These calculated values have been blurred a little, so none is exact

approximate r²SCAN run on gallium monophosphide, interstitial F (F_{i}) diffusion, 1- charge state finished: migration barrier (in all three dimensions) = 1.21 eV
approximate HSE06 run on beta-gallia, S_{O}–H_{i} pair (remark: S_O–H_i(+5) may not be converged; the host may rearrange around S_O–H_i(+5)) finished: transition level above valence band (+5/+3) = 0.57 eV